Estimated by a model fitted to DFT

ML-predicted r2SCAN+rVV10 gives a film of Sr (10-10) [P63/mmc] on RbHoSe2 (10-14) [R-3m] (remark: this method failed a lab check: work of separation) a work of separation per unit area of 0.9 J/m2. ML-predicted r2SCAN+rVV10 predicts that a film of PtCoO2 (0001) [R-3m] on ZrTe (10-11) [P-6m2] has a work of separation per unit area of 4.8 J/m2. ML-predicted r2SCAN+rVV10 gives Fm-3m Th(100) on Pm-3m Ca3BiN(110) (remark: this method failed a lab check: work of separation) a work of separation per unit area of 0.8 J/m2. ML-predicted r2SCAN+rVV10 predicts that W (110) on top of W2C (111) (remark: this method has passed no lab check, and failed one on pairs that react) has an interface separation energy of 4.8 J/m2. ML-predicted r2SCAN+rVV10 predicts that a film of Ni3Se2 (10-11) [R32] on Pd4Se (001) [P-421c] has a work of separation per unit area of 2 J/m2. ML-predicted r2SCAN+rVV10 gives a film of Sr2Ta2O7 (010) [Cmcm] on ZrGeTe4 (010) [Cmc21] a work of separation per unit area of 0.2 J/m2. ML-predicted r2SCAN+rVV10 predicts that I4/mcm Ta5Si3(101) on Pm-3m ScAl3(111) has a work of separation per unit area of 3.2 J/m2. ML-predicted r2SCAN+rVV10 predicts that a film of Ir2P (110) [Fm-3m] on Si (100) [Fd-3m] (remark: this method failed a lab check: work of separation) has a work of separation per unit area of 3.8 J/m2. ML-predicted r2SCAN+rVV10 gives a film of ZnTe (111)A [F-43m] on Al2O3 (0001) [R-3c] a work of separation per unit area of 0.5 J/m2. ML-predicted r2SCAN+rVV10 predicts that Pnma Sr2Sn(001) on R-3 MnTiO3(01-12) has a work of separation per unit area of 1.2 J/m2. ML-predicted r2SCAN+rVV10 gives a film of YPd3 (111) [Pm-3m] on CoAl (100) [Pm-3m] a work of separation per unit area of 3.9 J/m2. ML-predicted r2SCAN+rVV10 predicts that a film of CrB4 (101) [Pnnm] on Th (100) [Fm-3m] has a work of separation per unit area of 3 J/m2.